Rough figures, taken from calculations and perturbed at random.

For reference, the approximate HSE association energy ((Sb_Sn-v_Sn) (q = +1) formed from Sb_Sn (q = +1) + v_Sn (q = 0), energy released on pairing) for Sb on Sn's site next to a vacancy of Sn in rutile SnO2 (P42/mnm) (remark: Sb_Sn–v_Sn(+1) can rearrange into a lower defect; the host may rearrange around Sb_Sn–v_Sn(+1); Sb_Sn–v_Sn can rearrange into a lower defect; v_Sn(0) can rearrange into a lower defect; the host may rearrange around v_Sn(0); v_Sn can rearrange into a lower defect) is 0.95 eV.
According to approximate r²SCAN (Ansatz, on VASP's structure), the change in electron Schottky barrier height for arsenic incorporated in the film on the silicon site surrounded by 2 titanium and 4 silicon atoms (site 1) in sample 6 of silicon contacted with amorphous Ti0.50Si0.50 equals -0.05 eV.
What does approximate HSE06 (Ansatz, unrelaxed, k points: 2) give for the segregation energy with respect to a bulk site of gallium incorporated in the film on the silicon site surrounded by 2 titanium and 4 silicon atoms (site 1) in sample 6 of silicon contacted with amorphous Ti0.50Si0.50? -1.0 eV.
For diffusion of molybdenum-site titanium via molybdenum vacancies in bcc molybdenum, we find the approximate r²SCAN E_bind of the vacancy-impurity complex (attractive if > 0) to be -0.1 eV.
For a missing oxygen atom (v_O) in monoclinic hafnium oxide (P21/c, no. 14), the double donor level (+/2+) above E_v expected from approximate r²SCAN is 3.26 eV.
